Values estimated by a neural network for real and hypothetical materials:

Q: What does ML-HSE06 + spin-orbit coupling give for the junction between InAs0.1875P0.8125 and GaP0.3125Sb0.6875 grown on GaAs(001) (remark: this method failed a lab check)?
A: The VBM of InAs0.1875P0.8125 relative to GaP0.3125Sb0.6875 is -0.87 eV.

Task: estimate the ML-HSE06 + spin-orbit coupling result for the junction between In0.4375Ga0.5625As and InP grown on GaAs(001) (remark: this method failed a lab check).
Answer: VBM of In0.4375Ga0.5625As relative to InP 0.45 eV

Q: What does ML-HSE06 + spin-orbit coupling give for CdS0.625Se0.375/Hg0.1875Zn0.8125S0.0625Te0.9375 on InP0.9375Sb0.0625(110) (remark: this method failed a lab check)?
A: The VBM of CdS0.625Se0.375 relative to Hg0.1875Zn0.8125S0.0625Te0.9375 is -1.30 eV.

Q: What does ML-HSE06 + spin-orbit coupling give for the junction between InAs0.0625P0.9375 and In0.1875Al0.8125As0.6875Sb0.3125 grown on ZnS0.25Te0.75(001) (remark: this method failed a lab check)?
A: The VBM of InAs0.0625P0.9375 relative to In0.1875Al0.8125As0.6875Sb0.3125 is -0.37 eV.

Task: estimate the ML-HSE06 + spin-orbit coupling result for Si0.53125Ge0.46875/Si0.96875Sn0.03125 on Ge(110) (remark: this method failed a lab check).
Answer: VBM of Si0.53125Ge0.46875 relative to Si0.96875Sn0.03125 0.19 eV

Q: What does ML-HSE06 + spin-orbit coupling give for the junction between InAs0.875Sb0.125 and In0.1875Al0.5625Ga0.25As grown on Zn0.375Cd0.625Se(001) (remark: this method failed a lab check)?
A: The VBM of InAs0.875Sb0.125 relative to In0.1875Al0.5625Ga0.25As is 0.49 eV.

Task: estimate the ML-HSE06 + spin-orbit coupling result for the junction between Al0.3125Ga0.6875P and GaAs grown on GaAs(001) (remark: this method failed a lab check).
Answer: VBM of Al0.3125Ga0.6875P relative to GaAs -0.48 eV

Task: estimate the ML-HSE06 + spin-orbit coupling result for the junction between In0.0625Al0.0625Ga0.875Sb and AlSb grown on GaSb(110) (remark: this method failed a lab check).
Answer: VBM of In0.0625Al0.0625Ga0.875Sb relative to AlSb 0.42 eV

Q: What does ML-HSE06 + spin-orbit coupling give for the junction between Al0.625Ga0.375As0.8125Sb0.1875 and Ge grown on AlAs0.5P0.5(001) (remark: this method failed a lab check)?
A: The VBM of Al0.625Ga0.375As0.8125Sb0.1875 relative to Ge is -0.66 eV.

Q: What does ML-HSE06 + spin-orbit coupling give for the junction between AlSb and GaAs0.3125P0.6875 grown on In0.625Al0.375As(001) (remark: this method failed a lab check)?
A: The VBM of AlSb relative to GaAs0.3125P0.6875 is 0.28 eV.

Q: What does ML-HSE06 + spin-orbit coupling give for the junction between Ge and Si0.1875Ge0.71875Sn0.09375 grown on InP(001) (remark: this method failed a lab check)?
A: The VBM of Ge relative to Si0.1875Ge0.71875Sn0.09375 is 0.10 eV.

Task: estimate the ML-HSE06 + spin-orbit coupling result for the junction between In0.1875Ga0.8125N and AlN grown on Al0.25Ga0.75N(0001) (remark: this method failed a lab check).
Answer: VBM of In0.1875Ga0.8125N relative to AlN 0.86 eV

Task: estimate the ML-HSE06 + spin-orbit coupling result for the junction between GaAs0.75Sb0.25 and In0.6875Ga0.3125P0.5625Sb0.4375 grown on In0.25Ga0.75As(001) (remark: this method failed a lab check).
Answer: VBM of GaAs0.75Sb0.25 relative to In0.6875Ga0.3125P0.5625Sb0.4375 -0.20 eV

Q: What does ML-HSE06 + spin-orbit coupling give for the junction between InAs and In0.125Al0.75Ga0.125Sb grown on In0.8125Al0.1875Sb(001) (remark: this method failed a lab check)?
A: The VBM of InAs relative to In0.125Al0.75Ga0.125Sb is -0.07 eV.

Task: estimate the ML-HSE06 + spin-orbit coupling result for the junction between GaAs and In0.8125Al0.1875As0.9375Sb0.0625 grown on InP(001) (remark: this method failed a lab check).
Answer: VBM of GaAs relative to In0.8125Al0.1875As0.9375Sb0.0625 0.07 eV

Q: What does ML-HSE06 + spin-orbit coupling give for the junction between Al0.3125Ga0.6875As and In0.625Al0.1875Ga0.1875As0.1875P0.8125 grown on GaAs(001) (remark: this method failed a lab check)?
A: The VBM of Al0.3125Ga0.6875As relative to In0.625Al0.1875Ga0.1875As0.1875P0.8125 is 0.22 eV.

Q: What does ML-HSE06 + spin-orbit coupling give for the junction between In0.25Ga0.75P and Al0.0625Ga0.9375As0.25P0.75 grown on InP(001) (remark: this method failed a lab check)?
A: The VBM of In0.25Ga0.75P relative to Al0.0625Ga0.9375As0.25P0.75 is -0.13 eV.

Q: What does ML-HSE06 + spin-orbit coupling give for the junction between Si0.21875Ge0.78125 and Si0.96875Sn0.03125 grown on Ge(110) (remark: this method failed a lab check)?
A: The VBM of Si0.21875Ge0.78125 relative to Si0.96875Sn0.03125 is 0.37 eV.

Q: What does ML-HSE06 + spin-orbit coupling give for In0.25Ga0.75As0.6875Sb0.3125/Si0.5625Ge0.4375 on In0.2Ga0.8As(110) (remark: this method failed a lab check)?
A: The VBM of In0.25Ga0.75As0.6875Sb0.3125 relative to Si0.5625Ge0.4375 is 0.24 eV.

Task: estimate the ML-HSE06 + spin-orbit coupling result for the junction between Si0.6875Ge0.28125Sn0.03125 and Si0.875Ge0.125 grown on GaAs(110) (remark: this method failed a lab check).
Answer: VBM of Si0.6875Ge0.28125Sn0.03125 relative to Si0.875Ge0.125 0.12 eV

Task: estimate the ML-HSE06 + spin-orbit coupling result for the junction between Si0.8125Ge0.1875 and Si0.15625Ge0.84375 grown on Si0.78125Ge0.21875(001) (remark: this method failed a lab check).
Answer: VBM of Si0.8125Ge0.1875 relative to Si0.15625Ge0.84375 -0.68 eV

Task: estimate the ML-HSE06 + spin-orbit coupling result for the junction between CdSe0.1875Te0.8125 and Zn0.0625Mg0.9375Te grown on CdTe(001) (remark: this method failed a lab check).
Answer: VBM of CdSe0.1875Te0.8125 relative to Zn0.0625Mg0.9375Te 0.54 eV

Task: estimate the ML-HSE06 + spin-orbit coupling result for the junction between Si0.09375Ge0.90625 and Si0.03125Ge0.96875 grown on Si0.25Ge0.75(001) (remark: this method failed a lab check).
Answer: VBM of Si0.09375Ge0.90625 relative to Si0.03125Ge0.96875 -0.06 eV

Q: What does ML-HSE06 + spin-orbit coupling give for the junction between In0.3125Ga0.6875As0.25Sb0.75 and Zn0.875Cd0.125Se grown on InAs(001) (remark: this method failed a lab check)?
A: The VBM of In0.3125Ga0.6875As0.25Sb0.75 relative to Zn0.875Cd0.125Se is 1.14 eV.

Task: estimate the ML-HSE06 + spin-orbit coupling result for In0.4375Al0.1875Ga0.375As0.625P0.375/Al0.75Ga0.25As0.1875Sb0.8125 on In0.535Al0.465As(110) (remark: this method failed a lab check).
Answer: VBM of In0.4375Al0.1875Ga0.375As0.625P0.375 relative to Al0.75Ga0.25As0.1875Sb0.8125 -0.61 eV

Task: estimate the ML-HSE06 + spin-orbit coupling result for the junction between In0.125Al0.125Ga0.75As and CdS0.625Te0.375 grown on GaAs(001) (remark: this method failed a lab check).
Answer: VBM of In0.125Al0.125Ga0.75As relative to CdS0.625Te0.375 0.20 eV

Q: What does ML-HSE06 + spin-orbit coupling give for the junction between AlSb and InP0.6875Sb0.3125 grown on Al0.5Ga0.5Sb(001) (remark: this method failed a lab check)?
A: The VBM of AlSb relative to InP0.6875Sb0.3125 is 0.03 eV.

Task: estimate the ML-HSE06 + spin-orbit coupling result for the junction between Al0.25Ga0.75As0.125Sb0.875 and In0.3125Al0.5625Ga0.125Sb grown on InP(001) (remark: this method failed a lab check).
Answer: VBM of Al0.25Ga0.75As0.125Sb0.875 relative to In0.3125Al0.5625Ga0.125Sb -0.06 eV

Task: estimate the ML-HSE06 + spin-orbit coupling result for the junction between In0.625Al0.375P0.375Sb0.625 and InAs grown on CdSe0.6875Te0.3125(001) (remark: this method failed a lab check).
Answer: VBM of In0.625Al0.375P0.375Sb0.625 relative to InAs 0.18 eV

Q: What does ML-HSE06 + spin-orbit coupling give for the junction between Al0.9375Ga0.0625N and In0.1875Al0.75Ga0.0625N grown on Mg0.1875Zn0.8125O(10−10) (remark: this method failed a lab check)?
A: The VBM of Al0.9375Ga0.0625N relative to In0.1875Al0.75Ga0.0625N is -0.21 eV.

Task: estimate the ML-HSE06 + spin-orbit coupling result for AlAs0.625P0.375/Al0.375Ga0.625As0.375Sb0.625 on In0.375Al0.625As(001) (remark: this method failed a lab check).
Answer: VBM of AlAs0.625P0.375 relative to Al0.375Ga0.625As0.375Sb0.625 -1.00 eV

Task: estimate the ML-HSE06 + spin-orbit coupling result for the junction between InAs0.3125P0.6875 and Al0.5625Ga0.4375As0.4375Sb0.5625 grown on InP(001) (remark: this method failed a lab check).
Answer: VBM of InAs0.3125P0.6875 relative to Al0.5625Ga0.4375As0.4375Sb0.5625 -0.46 eV